crystal, symmetry, theory, static ε_r
orthorhombic PdP2O6, "Pmna, orthorhombic", ML-r²SCAN, 4.69
monoclinic CuZn2Ta2O8, "Cm, monoclinic", ML-r2SCAN+U and HSE06, 18.9
triclinic As2PRuS3O6, "P-1, triclinic", ML-r²SCAN, 7.4
cubic Pt2Lu2O7, "Fd-3m, cubic", ML-r2SCANh, 13.7
rhombohedral CrGd3O6, "R-3, rhombohedral", "ML-r2SCAN+U, with HSE06's ε∞", 13.1
Rb2SeI6, Fm-3m, ML-r2SCAN and r2SCAN+rVV10, 12.1
orthorhombic AgFe4Li3Se8, "Pmmn, orthorhombic", ML-r2SCAN and r2SCAN+rVV10, 12.5
cubic NiTl2F6, "F-43m, cubic", ML-r²SCAN, 13.5
triclinic UH4C8O6, "P-1, triclinic", ML-r²SCAN, 5.29
orthorhombic Ba2GeTe4, "Pnma, orthorhombic", ML-r2SCAN+rVV10, 16.5
La2MgSnO6, P21/c, ML-HSE06, 21.1
triclinic Al2MgBa2N4, "P-1, triclinic", ML-r2SCAN and r2SCAN+rVV10, 17.5
orthorhombic Hf2MnO5, "Pmn21, orthorhombic", "ML-r2SCAN, with HSE06's ε∞", 21.1
Ba3Gd2Nb3O12, P-1, ML-r2SCANh, 31.6
monoclinic NbLaO4, "C2/c, monoclinic", ML-HSE06, 22.8
NaLiZnF4, I-4, ML-r²SCAN, 5.24
monoclinic CdCu2GeTeS3, "Cm, monoclinic", ML-r²SCAN, 12.4
monoclinic CoCaSi2O6, "C2/c, monoclinic", ML-r2SCAN+U and HSE06, 8.3
monoclinic Sc2MgS4, "Cm, monoclinic", ML-r2SCANh, 15.0
monoclinic Be2Ge2AsP3, "C2, monoclinic", ML-r2SCANh, 10.6
hexagonal KMnCO3F, "P-6c2, hexagonal", ML-r2SCAN+U and HSE06, 7.1
Zn4CdPbF12, Pnnm, ML-r2SCAN and HSE06, 12.0
tetragonal Cs3CrO8, "I-42m, tetragonal", ML-r²SCAN, 7.3
Cs2UCl6, Fm-3m, ML-r2SCAN+U and HSE06, 5.94
Ag2Ba(NO3)4, P-1, ML-r2SCAN and HSE06, 6.9
orthorhombic Cr2FeO4, "Pnma, orthorhombic", ML-r2SCAN+U and HSE06, 13.9
rhombohedral MgYSbSeS3, "R3m, rhombohedral", ML-r2SCAN and r2SCAN+rVV10, 33.9
monoclinic Mo2Na2O7, "C2/m, monoclinic", ML-r2SCAN and HSE06, 6.9
monoclinic CSe2O8, "C2/m, monoclinic", ML-PBEsol+U, 9.6
Cu2CaF6, P21/c, ML-r2SCAN+U and HSE06, 6.31
monoclinic Sn4GaInK2, "P21, monoclinic", ML-r2SCAN+rVV10, 23.7
monoclinic CoCaGe2O6, "C2/c, monoclinic", "ML-r2SCAN+U, with HSE06's ε∞", 9.5